C₂₂H₂₆Mn₂N₂O₂ (space group P-1, #2)
functional: ML-HSE
estimated band gap: 3.57 eV

Mg2InMo3Ir8 (space group Pmmm)
functional: ML-r²SCAN
formation energy: -0.30 eV/atom

NdLaNa₂Te₄ (space group Cm, #8), La-on-Na antisite (La_{Na}), in the growth regime where the defect forms most readily
functional: ML-r²SCAN+rVV10 with HSE06 band edges
remark: further charges may be stable
formation energy with Fermi level in mid gap: -1.04 eV

CdCu₂SiTe₂S₂(110) surface (space group C2, #5), from the bulk band edges
functional: ML-HSE
ionization energy: 5.43 eV

Hf on AlGaAs2(110)
functional: ML-r²SCAN
interface energy: -0.32 J/m²

CdSc2O4 (space group Cmcm), (010) surface, from the bulk band edges
functional: ML-r²SCAN
ionization energy: 6.38 eV

GdPb₂SbO₆ (space group C2/m, #12)
functional: ML-r²SCAN
estimated band gap: 2.78 eV

Si3As4 (space group I-42m), (101) surface
functional: ML-r²SCAN
ionization energy: 5.21 eV

amorphous Ni40Hf25Y20Ta15 oxide
functional: ML-r²SCAN+rVV10
remark: a learned potential made the glass
Young's modulus: 120 GPa

hexagonal zinc sulfide (0001)A/tetragonal zinc fluoride (100) junction
functional: ML-r²SCAN+rVV10
remark: this method failed a lab check
work of separation: 1.03 J/m²

lithium (110)/scandium phosphate (100) (zircon structure)
functional: ML-r²SCAN+rVV10
remark: this method failed a lab check
work of separation: 0.90 J/m²

Cu3TiO4 (space group P21/c)
functional: ML-HSE
estimated band gap: 2.06 eV

RhReFeSr (space group P6₃/mcm, #193)
functional: ML-r²SCAN
shear modulus: 39.6 GPa

CaFeO4 (space group I41/a)
functional: ML-HSE
electronic permittivity: 4.23

Sb₃Pd₃I₂BrO₁₈ (space group P-31c, #163)
functional: ML-r²SCAN+D4
bulk modulus: 71 GPa

Nb₂Sr₃O₈ (space group Cmce, #64), Sr–Nb exchange defect, charge: 0
functional: ML-r²SCAN
energy to exchange two nearby atoms: 4.58 eV